Rough figures, taken from calculations and perturbed at random.

When arsenic interstitial migration in α-quartz germanium oxide (3+ charge state) is treated with approximate DFT (r2SCAN), the upper-bound migration barrier for 3D percolation is 1.3 eV.
Approximate DFT (r2SCAN) puts the pairing energy for C_P (q = -1) + O_P (q = +1) ⇌ (C_P–O_P) (q = 0) (energy released on pairing) for the oxygen–carbon complex (O_P–C_P) in zinc-blende indium(III) phosphide at 0.3 eV.
With approximate hybrid DFT (HSE06), the metastable donor ionization energy (+/0) for the strontium–indium complex (Sr_Hf–In_Hf) in monoclinic hafnium dioxide (remark: the host may rearrange around In_Hf–Sr_Hf(0)) is about 5.49 eV.
We consider a 3-fold supercell of the Σ11(113) copper boundary with P on the compressed lattice site and C at both the expanded lattice site and interstitial position 1, for which the approximate DFT (r2SCAN) per-defect segregation energy is about -0.62 eV.
For beryllium occupying the silicon site at the interface of GaP grown on (001)-oriented silicon (0.84×10¹⁴ per cm²), approximate DFT (r2SCAN) gives the ΔE_seg (bulk Si → interface) as -1.36 eV.
The approximate hybrid DFT (HSE06) data give the charge-state transition level (2+/0) under the CBM for N on O's site next to Sr on Zr's site in monoclinic ZrO2 (P21/c) (remark: N_O–Sr_Zr(0) has rearranged away from the named sites; the host may rearrange around N_O–Sr_Zr(0)) as about 3.6 eV.
The approximate r²SCAN+rVV10 with HSE06 band edges value of the barrier height for electrons going from AlSb to MgAs4 for tetragonal MgAs4 (100) on top of cubic AlSb (110) is -0.19 eV.
In this work, the charge-state transition level (2+/0) referenced to the VBM for La on Zr's site next to interstitial H in ZrSiO4 (I41/amd) at the approximate hybrid DFT (HSE06) level is about -0.1 eV.
If you need the ΔE_seg (In0.5Ga0.5P bulk → interface) for substitutional Cd on the Al, Ga or In site at the In0.5Al0.5P/In0.5Ga0.5P(001) heterointerface (1.55×10¹⁴ per cm²), approximate hybrid DFT (HSE06) gives about 0.0 eV.
Approximate DFT (r2SCAN) band line-up shift (GaAs minus Ge) for tin occupying the germanium site at the interface of GaAs grown on (001)-oriented germanium (1.55×10¹⁴ per cm²): 0.0 eV.
Approximate r²SCAN with HSE06 band edges puts the p-SBH for β-Ga2O3 (001) covered by YGa6 (remark: this method failed its lab check) at 4.11 eV.
Result for the W impurity in Au at T = 650 K, approximate DFT (r2SCAN) level, most negative segregation energy: about 0.0 eV.
The table lists the approximate r²SCAN (VASP, relaxed) E_seg relative to the bulk for the sulfur impurity occupying silicon site 1 in plane 2, surrounded by 4 Si, at an amorphous Ti0.50Si0.50 contact on silicon (sample 14) as -1.81 eV.
If you need the per-defect segregation energy for a Σ27(552) grain boundary in Mo with C at interstitial site 2 and substitutional S at the tight site, approximate r²SCAN (VASP, on a learned potential's structure, cutoff ev: 450, mesh ang: 32, semicore: True) gives about -2.5 eV.
Modelling In in Al at 700 K with approximate DFT (r2SCAN), one finds that the most negative segregation energy is -0.69 eV.
